Estimated by a model fitted to DFT

Crystal & Method & Remark & W$_{sep}$ [J m-2] \\
\hline
hexagonal Tm(0001)/tetragonal TaAs(101) & ML-estimated r²SCAN+rVV10 & - & 3.79 \\
Fm-3m Co2MnSn(100) on I-42d MgSiAs2(101) & ML-estimated r²SCAN+rVV10 & this method failed a lab check: work of separation & 2.5 \\
I4/mmm BaO2(001) on Fm-3m MgO(100) & ML-estimated r²SCAN+rVV10 & - & 0.48 \\
cubic Co(111)/cubic ScS(100) & ML-estimated r²SCAN+rVV10 & - & 2.03 \\
monoclinic Ir$_4$Si$_5$(001)/monoclinic SrBi$_2$O$_4$(100) & ML-estimated r²SCAN+rVV10 & this method failed a lab check: work of separation & 0.96 \\
trigonal PtSe$_2$(0001)/cubic TmIn$_3$(100) & ML-estimated r²SCAN+rVV10 & - & 1.29 \\
cubic LaZn(110)/hexagonal AlB$_2$(0001) & ML-estimated r²SCAN+rVV10 & - & 3.16 \\
tetragonal VNi$_3$(001)/tetragonal WO$_3$(001) & ML-estimated r²SCAN+rVV10 & this method failed a lab check: work of separation & 1.65 \\
hexagonal TaGe$_2$(0001)/rhombohedral Fe$_2$O$_3$(0001) & ML-estimated r²SCAN+rVV10 & this method failed a lab check: work of separation & 2.22 \\
tetragonal IrO$_2$(110)/orthorhombic Mg$_2$PN$_3$(100) & ML-estimated r²SCAN+rVV10 & this method failed a lab check: work of separation & 1.5 \\
orthorhombic TiGe$_2$(001)/orthorhombic LaBO$_3$(100) & ML-estimated r²SCAN+rVV10 & this method failed a lab check: work of separation & 1.27 \\
orthorhombic YGe$_3$(010)/orthorhombic Pd$_3$Te$_2$(021) & ML-estimated r²SCAN+rVV10 & - & 2.69 \\
R-3m B13C2(01-12) on P-3m1 Sb2Te(0001) & ML-estimated r²SCAN+rVV10 & - & 1.64 \\
hexagonal NiAs(10-10)/cubic ZnSe$_2$(110) & ML-estimated r²SCAN+rVV10 & this method failed a lab check: work of separation & 1.02 \\
rhombohedral NiCl$_2$(0001)/tetragonal Ba$_2$PbO$_4$(110) & ML-estimated r²SCAN+rVV10 & - & 0.29 \\
VC(001) covered by Ca(111) & ML-estimated r²SCAN+rVV10 & this method has passed no lab check, and failed one on pairs that react & 1.95 \\
tetragonal TiAl$_3$(112)/monoclinic ScAl$_3$N$_4$(010) [wurtzite (11-20)] & ML-estimated r²SCAN+rVV10 & this method failed a lab check: work of separation & 2.12 \\
Fm-3m ZrB12(100) on P4/nmm Ta2Se(001) & ML-estimated r²SCAN+rVV10 & - & 0.64 \\
cubic Nb$_3$Pt(110)/cubic InP(110) & ML-estimated r²SCAN+rVV10 & this method failed a lab check: work of separation & 3.2 \\
trigonal PdTe$_2$(0001)/orthorhombic Y$_4$C$_5$(110) & ML-estimated r²SCAN+rVV10 & - & 1.46 \\
cubic LaH$_2$(111)/cubic Nb$_3$Ge(111) & ML-estimated r²SCAN+rVV10 & - & 2.46 \\
tetragonal In(110)/orthorhombic Cr$_3$C(001) & ML-estimated r²SCAN+rVV10 & - & 3.06 \\
orthorhombic TiB(101)/orthorhombic V$_3$B$_4$(001) & ML-estimated r²SCAN+rVV10 & - & 4.77 \\
P6/mmm ThNi2(0001) on Im-3m W(111) & ML-estimated r²SCAN+rVV10 & - & 5 \\